hexagonal Al3FeMo3Se2 (P-6), (0001) face / ML-DFT (PBEsol) / vacuum work function: 4.84 eV
orthorhombic La2FeIr2Rh3B2 (Pbam), (101) face / ML-r2SCAN meta-GGA / vacuum work function: 3.12 eV
monoclinic Ge2Ni7 (C2/m), (130) face / ML-r2SCAN meta-GGA / vacuum work function: 4.81 eV
tetragonal Ti8Sn (I4/mmm), (001) face / ML-r2SCAN meta-GGA / vacuum work function: 3.78 eV
hexagonal ordered Sc1.5Ga0.5N (P63/mmc), (10-13) face / ML-DFT-LDA / vacuum work function: 3.38 eV
orthorhombic nickel arsenic sulfide (NiAsS) (Cmcm), (001) face / ML-r2SCAN meta-GGA / vacuum work function: 5.14 eV
trigonal Zr4N (P-3m1), (0001) face / ML-r2SCAN meta-GGA / vacuum work function: 4.26 eV
hexagonal CrTa3N4 (P-6m2), (0001) face / ML-DFT (PBEsol) / vacuum work function: 4.94 eV
AcHf2Si2 (P21/c), (001) surface / ML-r2SCAN meta-GGA / vacuum work function: 3.10 eV
tetragonal Sr3Mg7ScC (P4/nmm), (001) face / ML-r2SCAN meta-GGA / vacuum work function: 2.60 eV
Cr6C2N (P-31m), (112) surface / ML-r2SCAN meta-GGA / vacuum work function: 4.42 eV
rhombohedral Cd3B4O (R-3m), (01-18) face / ML-r2SCAN meta-GGA / vacuum work function: 4.13 eV